{"compound": "KCrSeS", "space_group": "R3m", "method": "ML-r2SCAN+rVV10 and r2SCAN", "mean longitudinal polar phonon [meV]": 31.3}
{"compound": "orthorhombic LaScSe₃", "space_group": "Pnma", "method": "ML-r2SCAN+rVV10 and r2SCAN", "mean longitudinal polar phonon [meV]": 27.6}
{"compound": "monoclinic Ge₃S₄Br₂", "space_group": "C2/c", "method": "ML-r2SCAN+rVV10 and r2SCAN", "mean longitudinal polar phonon [meV]": 23.8}
{"compound": "monoclinic Cl₂Ti₄O₉", "space_group": "C2/m", "method": "ML-r2SCAN", "mean longitudinal polar phonon [meV]": 78.0}
{"compound": "tetragonal Ag₆TaNbO₈", "space_group": "P-4m2", "method": "ML-r2SCAN", "mean longitudinal polar phonon [meV]": 38.4}
{"compound": "monoclinic Na₄HgGe₂Te₆", "space_group": "C2", "method": "ML-r2SCAN", "mean longitudinal polar phonon [meV]": 15.4}
{"compound": "trigonal Ba₅La₂PtF₂₀", "space_group": "P-31c", "method": "ML-r2SCAN", "mean longitudinal polar phonon [meV]": 36.4}
{"compound": "orthorhombic CaB₂H₈", "space_group": "Fddd", "method": "ML-r2SCAN", "mean longitudinal polar phonon [meV]": 45.3}
{"compound": "rhombohedral Ca₆Si₉P₂S₃N₁₂", "space_group": "R3", "method": "ML-r2SCAN", "mean longitudinal polar phonon [meV]": 48.2}
{"compound": "Ba3Al12S20", "space_group": "Pmn21", "method": "ML-r2SCAN", "mean longitudinal polar phonon [meV]": 23.6}
{"compound": "In7Te10", "space_group": "R32", "method": "ML-r2SCAN+rVV10 and r2SCAN", "mean longitudinal polar phonon [meV]": 14.7}
{"compound": "rhombohedral Y₂(CN₂)₃ (yttrium carbodiimide)", "space_group": "R-3c", "method": "ML-r2SCAN", "mean longitudinal polar phonon [meV]": 63.7}
{"compound": "monoclinic Co₂MgO₄", "space_group": "C2/m", "method": "ML-r2SCAN", "mean longitudinal polar phonon [meV]": 73.8}
{"compound": "orthorhombic MgY₂O₄", "space_group": "Imma", "method": "ML-r2SCAN", "mean longitudinal polar phonon [meV]": 70.8}
{"compound": "rhombohedral CaSnO₃ (calcium tin oxide)", "space_group": "R-3c", "method": "ML-r2SCAN", "mean longitudinal polar phonon [meV]": 60.7}
{"compound": "triclinic VAg₆Ge₃Mo₂S₁₀O₃", "space_group": "P-1", "method": "ML-r2SCAN+rVV10 and r2SCAN", "mean longitudinal polar phonon [meV]": 26.5}